Compound  Symmetry  Method  Bare Drude plasma energy [eV]
orthorhombic Ta3CN  Cmcm, orthorhombic  ML-r2SCAN meta-GGA  5.17
orthorhombic SrMg2Zn3  Cmcm, orthorhombic  ML-r2SCAN meta-GGA  4.20
monoclinic HfTiZnW8  C2/m, monoclinic  ML-r2SCAN meta-GGA  4.06
Hf2AuSc2  C2/m  ML-r2SCAN meta-GGA  2.64
WPt  P4/mmm  ML-r2SCAN meta-GGA  6.10
rhombohedral Sr3Al3Ir7Pt3  R-3m, rhombohedral  ML-r2SCAN meta-GGA  2.89
Sc3Ni2Mg3  P-62m  ML-r2SCAN meta-GGA  3.69
hexagonal CaMg4B  P6/mmm, hexagonal  ML-r2SCAN meta-GGA  4.72
Cu10Si3Pd2  Immm  ML-r2SCAN meta-GGA  5.38
tetragonal La2ScIr3Ga4  P-4m2, tetragonal  ML-r2SCAN meta-GGA  3.75
Sb4AsS3  Pm-3m  ML-r2SCAN meta-GGA  6.07
rhombohedral BaAu4In2Al  R-3m, rhombohedral  ML-r2SCAN meta-GGA  5.19
monoclinic Sr2Ca3Au2  C2/m, monoclinic  ML-r2SCAN meta-GGA  3.10
AgPdSe4  P2/c  ML-r2SCAN meta-GGA  2.66
orthorhombic Y3Si9Ag2GeTe3  Fmmm, orthorhombic  ML-r2SCAN meta-GGA  3.14
YFe3Si2AgHg3  P3m1  ML-r2SCAN meta-GGA  3.25